Estimates for ideal, clean interfaces

At the ML-predicted r2SCAN+rVV10 level, a film of orthorhombic Pd2B(101) on cubic BN(110) (remark: this method failed a lab check: work of separation) shows an interfacial work of separation of 1.04 J m-2.